crystal, symmetry, system, functional, lattice thermal conductivity along the c axis [W/mK]
Ra2MnSi2O7, C2, 300 K, ML-r²SCAN+U, 1.93
Mg2Si3O8, P2_1/c, 300 K, ML-r2SCAN, 7.5
Pr3MoO6Cl3, P6_3/m, 300 K, ML-r2SCAN, 4.2
Ba2LaAlTe5, Cmc2_1, 300 K, ML-r²SCAN+rVV10, 0.80